KDyMo12S26 [P-6] was studied in ML-DFT-r2SCAN, where its formation energy equals -1.04 eV/atom.
Within ML-HSEsol, Cs8Ag8Bi7ScCl40 [P-1] is found to have a formation energy of -1.35 eV/atom.
Within ML-r2SCAN+rVV10, Sr3Mg4TeAs4 [C2/c] is found to have a formation energy of -1.25 eV/atom.
Within ML-DFT-r2SCAN, AlNb2O6Cl [Pnma] is found to have a formation energy of -2.84 eV/atom.